Note: every value here is a machine-learned estimate of the named method's result; none was calculated or measured. Some random noise has been added.

For reference, the surrogate r2SCAN segregation energy per atom (most stable interface position minus a position inside the semiconductor) for the Cu_i defect at the boundary between Si(001) and a film of amorphous La2O3 (remark: an idealized interface; a learned potential made the glass) is about 0.0 eV.
[surrogate r2SCAN] The segregation energy (best interface site versus semiconductor bulk, negative values favour pile-up) for the CuZn/Ge(111) interface with a single Fe interstitial (remark: an idealized interface) is -1.34 eV.
For Mo3Si (A15) on Ge(111) with an interstitial S atom at the interface (remark: an idealized interface), we find the surrogate r2SCAN interfacial segregation energy (energy at the preferred interface site, taking the semiconductor interior as zero) to be about -1.6 eV.
Surrogate r2SCAN dopant segregation energy for the H_i defect at the buried interface of C49-TiSi2-covered Ge(001) (remark: an idealized interface): -1.52 eV.
Estimated dopant segregation energy (best interface site relative to the semiconductor interior, negative if the interface is preferred) for the Pt3Si (cementite type)/SiGe(110) interface with the Pt interstitial (remark: an idealized interface) (surrogate r2SCAN): about -2.84 eV.
In the surrogate r2SCAN description of a single Mn interstitial at the junction of Tl and Ge(001) (remark: an idealized interface), the segregation energy (best interface site versus semiconductor bulk, negative values favour pile-up) is about -1.6 eV.
[surrogate r2SCAN] The interfacial dopant segregation energy for an interstitial Zr atom sitting between the TiCu film and the Si(001) surface (remark: an idealized interface) is -3.13 eV.
Based on surrogate r2SCAN, the best-site segregation energy for Ga occupying one Si site placed at the Mo3Ge-on-Si(110) interface (remark: an idealized interface) is estimated at -0.8 eV.
Evaluating the segregation energy (final minus initial energy as the dopant leaves the semiconductor interior for the best interface site) for an extra F atom between lattice sites at the interface of YCu2 on Si(111) (remark: an idealized interface) with surrogate r2SCAN gives -2.1 eV.
Based on surrogate r2SCAN, the best-site segregation energy (interface minus semiconductor interior) for Sc at an interstitial site at the interface of V on SiGe(110) (remark: an idealized interface) is estimated at about -3.1 eV.
The segregation energy (negative when the best interface site is more stable than a site inside the semiconductor) obtained with surrogate r2SCAN for a single Be atom replacing Ge located at the Ge(110)/Be (hcp) boundary (remark: an idealized interface) is -1.0 eV.
When interstitial Cl at an interface site in the NiSi/Ge(110) stack (remark: an idealized interface) is treated with surrogate r2SCAN, the segregation energy (negative when the best interface site is more stable than a site inside the semiconductor) is -2.8 eV.
Surrogate r2SCAN puts the interfacial segregation energy (energy at the preferred interface site, taking the semiconductor interior as zero) for the Li_i defect at the buried interface of Y3Si5-covered Ge(110) (remark: an idealized interface) at -0.7 eV.
For a substitutional Se atom sitting between the NiGa film and the SiGe(001) surface (remark: an idealized interface), we find the surrogate r2SCAN dopant segregation energy (best interface site relative to the semiconductor interior, negative if the interface is preferred) to be about -1.73 eV.
The surrogate r2SCAN dopant segregation energy (best interface site relative to the semiconductor interior, negative if the interface is preferred) for an interstitial W atom at the interface that Si(111) forms with CaGe2 (remark: an idealized interface) is -0.4 eV.
The segregation energy (negative when the best interface site is more stable than a site inside the semiconductor) obtained with surrogate r2SCAN for the Mg-on-Si substitution at an interface site in the amorphous Hf0.9Si0.1O1.45N0.36/SiGe(001) stack (remark: an idealized interface; a learned potential made the glass) is about -0.2 eV.
Surrogate r2SCAN segregation energy (final minus initial energy as the dopant leaves the semiconductor interior for the best interface site) for the Cu/Si(001) interface with substitutional P on the Si site (remark: an idealized interface): -0.8 eV.
